Surrogate-model predictions

| formula | theory | remark | W_sep [J m⁻²] |
|---|---|---|---|
| CuPd (110) bonded to RuB2 (110) | surrogate r²SCAN+rVV10 | this method has passed no lab check, and failed one on pairs that react | 3.7 |
| P-4m2 InGaSb2(100) [zincblende (110)] on Pm-3m Sr3BiN(110) | surrogate r²SCAN+rVV10 | - | 0.8 |
| Pt2Si (101)/fcc Co (110) junction | surrogate r²SCAN+rVV10 | - | 3.8 |
| V3Sb (100)/PdTe (10-10) junction | surrogate r²SCAN+rVV10 | - | 2.6 |
| cubic HfO2 (111)/Zn2SnO4 (011) [spinel (111)] junction | surrogate r²SCAN+rVV10 | - | 2 |
| TaB (010)/Cs2P3 (001) junction | surrogate r²SCAN+rVV10 | this method failed a lab check: work of separation | 0.7 |
| KH (100)/NaInSe2 (10-14) junction | surrogate r²SCAN+rVV10 | - | 0.5 |
| SrNb4O6 (001)/Au (110) junction | surrogate r²SCAN+rVV10 | - | 1.7 |
| Mo3Si (110)/KZnF3 (110) junction | surrogate r²SCAN+rVV10 | this method failed a lab check: work of separation | 1.5 |
| FeB (001)/Ti2N (111) junction | surrogate r²SCAN+rVV10 | - | 4.3 |
| KAuO2 (011)/ScAlN2 (010) [wurtzite (10-10)] junction | surrogate r²SCAN+rVV10 | - | 1 |
| Pb(001) on Al-ended LiAlO2(101) (γ-LiAlO2 structure) | surrogate r²SCAN+rVV10 | this method failed a lab check: a work of adhesion's change between two substrates | 0.6 |
| Fe (110) bonded to HfGeO4 (112) | surrogate r²SCAN+rVV10 | this method failed a lab check: a work of adhesion's change between two substrates | 2.3 |
| Pnma Cr3C2(001) on P63/mmc Ru(10-10) | surrogate r²SCAN+rVV10 | - | 5.7 |
| Be (0001)/HoS (100) junction | surrogate r²SCAN+rVV10 | - | 1.6 |
| Nb3Si (100)/Mo3Ga (100) junction | surrogate r²SCAN+rVV10 | - | 5.4 |
| ZrC (100)/NaF (100) junction | surrogate r²SCAN+rVV10 | this method failed a lab check: work of separation | 1.3 |
| Pnma ThSe2(001) on I4/mmm Cs2HgO2(101) | surrogate r²SCAN+rVV10 | - | 1.3 |
| Ni3B (001)/Mo2C (111) junction | surrogate r²SCAN+rVV10 | - | 4.7 |
| Ir (100)/YPd3 (110) junction | surrogate r²SCAN+rVV10 | - | 3.9 |
| Nb(110) on TiO2-ended SrTiO3(001) (cubic perovskite structure) | surrogate r²SCAN+rVV10 | this method failed a lab check: a work of adhesion's change between two substrates | 2.8 |
| NiSi (001)/HfN (100) junction | surrogate r²SCAN+rVV10 | - | 2.5 |
| P63/mmc V2AlC(0001) on R-3m RbHoO2(0001) | surrogate r²SCAN+rVV10 | this method failed a lab check: work of separation | 0.4 |
| TaSi2 (10-10)/Ti3AlC2 (0001) junction | surrogate r²SCAN+rVV10 | - | 4.1 |
| ZrN (100)/NbRu (110) junction | surrogate r²SCAN+rVV10 | - | 3.5 |
| Ca(001) on TiAl-ended Ti3AlN(001) (antiperovskite structure) | surrogate r²SCAN+rVV10 | this method has passed no lab check, and failed one on pairs that react | 1.5 |
| Bi (01-12)/Li2CN2 (101) junction | surrogate r²SCAN+rVV10 | this method failed a lab check: work of separation | 0.2 |
| MgGeP2 (110)/LaSeF (10-12) junction | surrogate r²SCAN+rVV10 | - | 1 |
| Ba (110) bonded to Mg-terminated MgB2 (0001) | surrogate r²SCAN+rVV10 | this method has passed no lab check, and failed one on pairs that react | 1.1 |
| Pnma CoB(110) on I4/mcm Ta2B(001) | surrogate r²SCAN+rVV10 | - | 5.9 |
| Mo (110)/SiO2 (001) (P4_12_12) junction | surrogate r²SCAN+rVV10 | this method failed a lab check: work of separation | 2.2 |
| PtCoO2 (0001)/Mo3Ge (111) junction | surrogate r²SCAN+rVV10 | - | 5.7 |